# Machine-learning estimates for known or invented materials (not first-principles results)

ML-r2SCAN meta-GGA predicts that a (1 0 1)-oriented surface of tetragonal Na4Cr2O (I4/mmm) has an E_vac − EF of 2.53 eV.

ML-r2SCAN meta-GGA gives Ca-Fe metallic glass (24 at.% Fe, balance Ca) (remark: a learned potential made the glass; the modulus is about 15% above a fully relaxed glass's) an E of 21.0 GPa.